Approximate values from a learned model for possibly hypothetical materials

With ML-r2SCAN, we obtain for Re in Ti at 700 K a free energy of segregation to grain boundaries of -0.44 eV.
Calculations on K₂ZnTe₂ (Ibam) (temperature: 300 K) with ML-r2SCAN yield an isotopically pure lattice thermal conductivity of 1.03 W/(m K).
Calculations on the Ca₂Mn₃O₈ (311̄) surface (C2/m) (from the bulk band edges) with ML-r2SCAN+U yield an ionization energy of 6.54 eV.
With ML-r2SCAN+rVV10, we obtain for the Pt (111)–Ti-terminated aluminium diboride-structured TiB₂ (0001) interface (remark: this method failed a lab check) a work of separation of 6.21 J/m².